ML estimates for possibly hypothetical materials (not calculations).

Formula; Method; Remark; n-type Schottky barrier [eV]
YIr2 on InGaP2(110); ML-r2SCAN with HSE06 band edges; this method failed a lab check; 0.70